Estimated by a model fitted to DFT

Compound	Space group	System	Functional	Remark	Result
hexagonal GeO2	-	interstitial vanadium atom adjacent to an interstitial vanadium atom	estimated HSE06 hybrid DFT	shallow levels aren't counted	(+3/+2) triple donor level above the valence band 2.21 eV
rutile SnO2	P42/mnm	Nb on Sn's site next to interstitial Cu	ML-HSE06 hybrid DFT	shallow levels aren't counted	(+3/+2) triple donor level above the valence band 1.11 eV
bixbyite In2O3	Ia-3	interstitial Cu atom adjacent to Ge on the In site	estimated HSE06 hybrid DFT	shallow levels aren't counted	(+3/+2) triple donor level above the valence band 1.11 eV
theta-Al2O3	C2/m	interstitial Cu atom adjacent to Cu on the Al site	estimated HSE06 hybrid DFT	shallow levels aren't counted	acceptor ionization energy (0/-1) 3.78 eV
A-La2O3	-	In on the La site adjacent to Be on the La site	surrogate HSE06 hybrid DFT	shallow levels aren't counted	(-1/-3) transition level above the valence band 4.69 eV
c-BN	-	interstitial Mn atom adjacent to Si on the B site	ML-estimated HSE06 hybrid DFT	shallow levels aren't counted	acceptor ionization energy (0/-1) 5.78 eV
α-quartz SiO2	-	interstitial Cu atom adjacent to F on the O site	ML-estimated HSE06 hybrid DFT	shallow levels aren't counted	(+3/+2) triple donor level above the valence band 0.61 eV
monoclinic ZrO2	P21/c	Mo on Zr's site next to Ti on Zr's site	surrogate HSE06 hybrid DFT	shallow levels aren't counted	(-1/-2) double acceptor level above the valence band 4.67 eV